These calculated values have been blurred a little, so none is exact

Formula; Space group; System; Theory; Remark; Result
MgO; Fm-3m; B on Mg's site next to a vacancy of Mg; approximate HSE06; -; charge transition level (+2/+1) below the conduction band minimum 6.46 eV
GaAs; F-43m; Te on As moving with a neighbouring V_As in the -2 charge state, zinc-blende; approximate r2SCAN; -; migration barrier (in all three dimensions) 3.25 eV
hexagonal La2O3; -; nearest-neighbour pair of a single N atom replacing O and the Sr_La substitutional defect; approximate HSE06; "the host may rearrange around N_O–Sr_La(+1); the host may rearrange around N_O(+2)"; complex binding energy for total charge +1 0.66 eV
β-Si3N4; P63/m; B_Si-Mg_Si pair; approximate HSE06; the host may rearrange around B_Si–Mg_Si(+1); reaction energy gain for B_Si(0) + Mg_Si(0) + h⁺ → B_Si–Mg_Si(+1) 1.19 eV
wurtzite ZnO; P63mc; nearest-neighbour configuration of a single Cu atom replacing Zn and the S_O substitutional defect; approximate HSE06; "Cu_Zn–S_O can rearrange into a lower defect; at or just beyond a band edge in HSE06"; 0/-1 level, VBM-referenced 2.58 eV
bixbyite Sc2O3; -; Mg_Sc-H_i pair; approximate HSE06; -; binding energy in the neutral charge state 5.82 eV
hexagonal BN; -; C_B substitutional defect immediately neighbouring C at a site normally held by B; approximate HSE06; -; binding energy (positive if they attract) (C_B(0) + C_B(0) → C_B–C_B(0)) 0.14 eV
α-Al2O3; -; Ca on Al's site next to Zn on Al's site; approximate HSE06; the host may rearrange around Ca_Al–Zn_Al(+1); binding energy of the pair in charge state +1 0.76 eV
monoclinic HfO2; -; Lu on Hf's site next to interstitial Li; approximate HSE06; -; complex binding energy for total charge +1 -0.04 eV
Si; Fd-3m; diffusing Zn interstitials carrying total charge 0, diamond-cubic; approximate r2SCAN; -; energy barrier for diffusion (excluding formation) (in all three dimensions) 0.28 eV
zinc-blende ZnSe; -; complex of the Cl_Se substitutional defect and a single In atom replacing Zn at nearest-neighbour separation; approximate HSE06; -; transition level above valence band (+2/0) 1.74 eV
HfZrO4; Pc; empty O lattice site with substitutional La on the Zr site as its nearest neighbour, an ordered alloy; approximate HSE06; -; binding energy for all-neutral constituents 4.07 eV
tetragonal SrTiO3; I4/mcm; complex of magnesium on the titanium site and a V_Sr vacancy; approximate HSE06; "sensitive to the host's soft mode; the perfect host can distort, which the reference lacks; the host may rearrange around Mg_Ti–v_Sr(0); the host may rearrange around Mg_Ti(0); the host may rearrange around v_Sr(0)"; E_B (neutral) 0.4 eV
rutile SnO2; P42/mnm; single Sn vacancy with the F_O substitutional defect as its nearest neighbour; approximate HSE06; "the host may rearrange around F_O–v_Sn(+1); F_O–v_Sn can rearrange into a lower defect; v_Sn(0) can rearrange into a lower defect; the host may rearrange around v_Sn(0); v_Sn can rearrange into a lower defect"; defect-pair binding energy for F_O(+1) + v_Sn(0) → F_O–v_Sn(+1) 1.3 eV
α-quartz SiO2; -; Ge on the Si site beside B substituting for Si; approximate HSE06; -; transition level above valence band (0/-1) 1.23 eV
rhombohedral YOF; -; interstitially diffusing Si carrying total charge 0; approximate r2SCAN; "In r2SCAN a form with the displaced host atom further from the guest, or the host further rearranged, lies up to 0.4 eV below the lowest compact form; In r2SCAN the search met a form with two or more host atoms on other elements' sites, 1.7 eV under the path's top"; rate-limiting migration barrier (within the (0 0 1) plane) 1.34 eV
wurtzite GaN; -; complex of a P_N substitution and P on the N site; approximate HSE06; -; binding energy (positive if they attract) (between neutral defects) -0.44 eV
3C-SiC; -; P substituting for Si and substitutional C on the Si site on neighbouring sites; approximate HSE06; -; reaction energy gain for C_Si(0) + P_Si(+1) → C_Si–P_Si(+1) -0.27 eV
cubic Y2O3; Ia-3; complex of a vacancy on the Y site and a H_i interstitial; approximate HSE06; the host may rearrange around v_Y–H_i(+1); transition level above valence band (+1/-2) 1.81 eV
monoclinic Ga2O3; -; Sn on Ga's site next to interstitial H; approximate HSE06; -; binding energy, neutral complex from neutral partners -0.13 eV
hafnon (HfSiO4); -; nearest-neighbour configuration of Si substituting for Hf and P on the Si sublattice; approximate HSE06; -; binding energy (positive if they attract) (P_Si(+1) + Si_Hf(-2) → P_Si–Si_Hf(-1)) 0.77 eV
crystalline InGaZnO4, with Ga and Zn ordered in rows; -; Zn_Ga substitution; approximate HSE06; -; +1/0 thermodynamic level (from VBM) 0.53 eV
monoclinic ZrO2; P21/c; Ta at a site normally held by Zr in the first coordination shell of a vacancy on the O sublattice; approximate HSE06; -; transition level below conduction band (+2/+1) 1.55 eV
germanium; -; interstitial Hf atoms in charge state +2, unpaired electrons: 2; approximate r2SCAN; -; long-range migration barrier (in all three dimensions) 1.46 eV